ML-r²SCAN+rVV10 gives the orthorhombic FeAl6(001)/rhombohedral bismuth(0001) interface (remark: this method failed a lab check) a work of separation of 1.0 J/m². ML-r2SCAN gives CeRuSi3 (I4mm) a plasma frequency of 2.6 eV. ML-r²SCAN+rVV10 with HSE06 band edges gives Fe_Cd in CdHgTe2 (P-4m2) (remark: further charges may be stable) a transition level above valence band (+1/0) of 0.3 eV. ML-r²SCAN+rVV10 predicts that non-crystalline Te-In-As (23 at.% In and 5 at.% As, balance Te) (remark: a learned potential made the glass) has a Young's modulus of 23 GPa. ML-r²SCAN+rVV10 predicts that CuPtTe (P3m1) has a predicted band gap of 0.0 eV. ML-HSE06 gives Ca3In2O6 (Pbam) an electronic permittivity of 3.7. ML-r2SCAN predicts that KTe6Ti2Y (C2/c) has a hole mass of 0.8 m_e. ML-r²SCAN+rVV10 with HSE06 band edges predicts that the interface between tungsten(110) and diamond-structured carbon(111) has an electron barrier of 4.1 eV. ML-r2SCAN predicts that Ba8Ca18HgO27 (P-43m) has an electronic permittivity by r2SCAN of 3.8. ML-r²SCAN+rVV10 with HSE06 band edges predicts that P63/mmc TaS2(0001) on Fm-3m CdF2(111), fit 2 (remark: this method failed a lab check) has an electron barrier of 2.1 eV. ML-HSE06 + SOC gives In0.375Ga0.625As/Al0.4375Ga0.5625As0.75Sb0.25 on InP(001) (remark: this method failed a lab check) an electron barrier from the first layer into the second of 0.7 eV. ML-r²SCAN+rVV10 predicts that Br4CaCsK (I4mm) has a hole mass of 3.2 m_e.